Machine-learning estimates, not calculations

SiO2 in P3221, N migration by the interstitial mechanism, α-quartz, charge +1 by ML-estimated r2SCAN → migration barrier 1.48 eV
BAs, B-site Ca with an adjacent B vacancy, q = -2, zinc-blende by ML-predicted HSE06 → migration barrier 3.84 eV
HfZrO4 in Pc, Ta on Hf's site next to interstitial Li, an ordered alloy by estimated HSE06 (remark: shallow levels aren't counted) → 0/-2 thermodynamic level (from VBM) 4.86 eV
θ-Al2O3, C-on-O substitution immediately neighbouring the I_O substitutional defect by ML-estimated HSE06 (remark: shallow levels aren't counted) → transition level below conduction band (0/-1) 2.37 eV
zinc-blende InP, Si_In substitution paired with an extra, interstitial Cu atom by ML-HSE06 → reaction energy gain for Si_In(+1) + Cu_i(+1) → Si_In–Cu_i(+2) -0.26 eV
ZrO2 in P42/nmc, migration of interstitial gallium, tetragonal, charge +1 by ML-predicted r2SCAN → migration barrier 1.58 eV
C in Fd-3m, N_i defect paired with an extra N atom between lattice sites at nearest-neighbour distance by ML-HSE06 → binding energy (positive if they attract) (N_i(-1) + N_i(-1) → N_i–N_i(-2)) 1.15 eV
zinc-blende GaAs, substitutional Sr on the Ga sublattice paired with substitutional Y on the Ga sublattice by surrogate HSE06 (remark: shallow levels aren't counted) → 0/-1 charge-state transition energy above the VBM 0.16 eV
BN in F-43m, nearest-neighbor pair of Se on the N site and a K_B substitution by ML-predicted HSE06 → complex binding energy for total charge 0 1.9 eV
SiC in P63mc, interstitial tungsten diffusion, 4H, charge +1 by ML-estimated r2SCAN → migration energy 2.58 eV
monoclinic HfO2 in P21/c, Se_O-Si_O pair by ML-estimated HSE06 (remark: shallow levels aren't counted) → +6/+4 thermodynamic level below the CBM 3.57 eV
diamond-cubic Ge, 1NN complex of an extra C atom between lattice sites with one As atom in place of a host Ge atom by ML-predicted HSE06 → binding energy (positive if they attract) (As_Ge(+1) + C_i(0) → As_Ge–C_i(+1)) 0.34 eV
anatase (TiO2), Na on the Ti sublattice and the La-on-Ti substitution side by side by ML-predicted HSE06 → complex binding energy, La_Ti(-1) + Na_Ti(+1) → La_Ti–Na_Ti(0) 0.58 eV
hexagonal GeO2, one Al atom in place of a host Ge atom directly beside one Li atom in place of a host Ge atom by ML-HSE06 → association energy for Al_Ge(-1) + Li_Ge(-3) → Al_Ge–Li_Ge(-4) -2.08 eV
In0.5Ga0.5As, with In and Ga in alternate (001) planes (the real alloy is mostly random), Al on the Ga sublattice in the first coordination shell of Te substituting for As by ML-predicted HSE06 → binding energy (positive if they attract) (Al_Ga(0) + Te_As(+1) → Al_Ga–Te_As(+1)) -0.03 eV
Si in Fd-3m, Ga migration by the interstitial mechanism, diamond-cubic, charge -1 by ML-r2SCAN → rate-limiting migration barrier 0.89 eV
zircon-type HfSiO4, Cd on the Si sublattice and Na occupying one Si site on neighbouring sites by surrogate HSE06 (remark: shallow levels aren't counted) → ε(0/-1) above the valence band maximum 1.6 eV
cubic CaF2, complex of one Sb atom in place of a host Ca atom and Cl at a site normally held by F at nearest-neighbour separation by surrogate HSE06 → pair binding energy at total charge +1 0.77 eV
orthorhombic Si2N2O, Re_Si-N_i complex by surrogate HSE06 (remark: shallow levels aren't counted) → ε(0/-1) referenced to the valence band edge 3.88 eV
rhombohedral LaAlO3, first-neighbour pair formed by an extra Cu atom between lattice sites and Hf at a site normally held by La by estimated HSE06 (remark: shallow levels aren't counted) → ε(+2/+1) referenced to the valence band edge 4.57 eV
rutile SnO2, Ca occupying one Sn site with one Cr atom in an interstitial position as its nearest neighbour by ML-HSE06 → fixed-charge binding energy for Ca_Sn(-2) + Cr_i(+2) → Ca_Sn–Cr_i(0) 2.49 eV
2H-MoS2, Ga substituting for Mo directly beside substitutional Br on the S site by ML-estimated HSE06 (remark: shallow levels aren't counted) → transition level above valence band (0/-1) 0.1 eV
β-Si3N4, complex of Al at a Si site and a Zn atom occupying a Si site by surrogate HSE06 → binding energy of the pair in charge state -2 -0.32 eV
wurtzite GaN, Si_N-V_N complex by ML-HSE06 (remark: shallow levels aren't counted) → +1/0 level, VBM-referenced 1.16 eV
zinc-blende GaSb, vacancy on the Sb sublattice with Mg occupying one Ga site as its nearest neighbour by ML-HSE06 → binding energy (positive if they attract) (Mg_Ga(-1) + v_Sb(+1) → Mg_Ga–v_Sb(0)) 0.77 eV
2H-WSe2, complex of Sc at a W site and the Se vacancy by surrogate HSE06 → pair binding energy for a Fermi level at the valence band's top 1.22 eV
hexagonal La2O3, In atom occupying a La site next to N substituting for O by ML-HSE06 (remark: shallow levels aren't counted) → transition level above valence band (0/-1) 2.26 eV
InGaZnO4 in P2/m, nearest-neighbor pair of a Li atom occupying an In site and a La_In substitution, an ordered alloy by ML-estimated HSE06 → energy gain upon La_In(0) + Li_In(-2) → La_In–Li_In(-2) 0.21 eV
MgO in Fm-3m, interstitial Pd diffusion, rock-salt, charge +1 by surrogate r2SCAN → migration barrier 0.57 eV
bixbyite Y2O3, Li on Y's site next to interstitial H by ML-predicted HSE06 → energy gain upon Li_Y(+1) + H_i(+1) → Li_Y–H_i(+2) 0.53 eV
cubic Sc2O3, Sn_Sc-H_i complex by ML-estimated HSE06 → binding energy (positive if they attract) (Sn_Sc(-1) + H_i(-1) → Sn_Sc–H_i(-2)) -0.09 eV
monoclinic Ga2O3, first-neighbour pair formed by one Nb atom in place of a host Ga atom and Sn substituting for Ga by ML-predicted HSE06 → binding energy, neutral complex from neutral partners 0.02 eV